Cs2Ta6Sb6O29 (Cmcm) by ML-r2SCAN+rVV10 → shear modulus 61 GPa
CaInGaO4 (R3m) by ML-r2SCAN meta-GGA → energy of formation -2.3 eV/atom
KBiSe2 (I4/mcm), carriers: both by ML-HSE06 with spin-orbit coupling where it matters, averaged at 300 K → mean hole mass in HSE06 0.7 mₑ
Ti16GaCo20As3(0001) slab (P-6) by ML-RPBE → adsorption energy of N by RPBE -1.7 eV
Li3Al2P3O12 (Cm) by ML-r2SCAN+U → shear modulus 66 GPa
RhSi in contact with α-Ga2O3(0001) by ML-r2SCAN with HSE06 band edges (remark: this method failed a lab check) → electron barrier 0.8 eV
amorphous (ZnO)0.773(K2O)0.123(B2O3)0.104 by ML-r2SCAN with HSE06's shift (remark: a learned potential made the glass; this method failed a lab check) → predicted Tauc gap 2.8 eV
amorphous As34Se29S37 (at.%) by an ML model of a learned potential → density 3.5 g/cm³
Ga2CuO4 (P4/ncc) by ML-r2SCAN meta-GGA → hole mass 7 m_e
In2Si3O6(O2) (Cmcm) by ML-HSE06 hybrid DFT → static permittivity 8
NaBe2H5 (C2) by ML-r2SCAN meta-GGA → hole mass 1.5 m_e
Mo3Fe3SiP2(10-10) slab (P-62m) by ML-r2SCAN meta-GGA → surface energy 2.2 J/m2
Sr4ScTi3O12 (Im-3m) by ML-r2SCAN+U → predicted band gap 0.0 eV
KLaIr4P4 (P4/mmm) by ML-DFT (PBEsol) → shear modulus 54 GPa
Fe(110)/YAlO3(100) stack by ML-r2SCAN+rVV10 with HSE06 band edges → electron barrier 3.0 eV
TiIr in contact with AlN(000-1) by ML-r2SCAN with HSE06 band edges (remark: this method failed a lab check) → electron barrier 2.3 eV
amorphous Ge12Te41Se47 (at.%) by ML-r2SCAN+rVV10 (remark: a learned potential made the glass) → density 4.9 g/cm³
Mg3HgTe4 (P-43m), Li on Hg's site by ML-r2SCAN+rVV10 with HSE06 band edges (remark: further charges may be stable) → transition level above valence band (0/-1) 0.3 eV
YMg2Al (Cmcm) by ML-r2SCAN meta-GGA → shear modulus 35 GPa
PbBi2O4 (C2) by ML-r2SCAN meta-GGA → static permittivity 27
K15CuSi16O16N16 (P1) by ML-r2SCAN meta-GGA → electronic permittivity by r2SCAN 3.0
RbTcF6 (R-3m), missing technetium atom (VTc), in the growth environment that most promotes this defect by ML-r2SCAN with HSE06 band edges (remark: further charges may be stable) → formation energy with Fermi level in mid gap 4.8 eV
Ru in contact with ZnO(0001) by ML-r2SCAN with HSE06 band edges (remark: this method failed a lab check) → electron barrier 0.8 eV
Au4Ge (P4/nmm) by ML-PBEsol+SOC → phonon-limited resistivity at 300 K 19 μΩ cm
LaIn3O6 (P21/c) by ML-r2SCAN meta-GGA → shear modulus 56 GPa
Ac4Be3O9 (P212121), fluorine-on-oxygen substitution (FO) by ML-r2SCAN with HSE06 band edges (remark: further charges may be stable) → transition level above valence band (+1/0) 5.0 eV
Ge7RuO16 (C2) by ML-r2SCAN and r2SCAN+rVV10 → electronic permittivity 3.4
ScSb2 (Pnma) by ML-r2SCAN+rVV10 → predicted band gap 0.0 eV
NbC(100)/GaSe monolayer junction by ML-r2SCAN+rVV10 with HSE06 band edges (remark: this method failed a lab check) → electron barrier 0.4 eV
BaMg2S3(101) slab (Cmcm) by ML-r2SCAN+rVV10 → surface energy 0.7 J/m2
Rh6In2C (P4/mmm), Rh migration by the vacancy mechanism, path: the easiest by ML-r2SCAN on a learned potential's paths → migration barrier 1.7 eV
SrZr2O5(10-10) slab (P-62m), from the bulk band edges by ML-r2SCAN meta-GGA → ionization energy 5.9 eV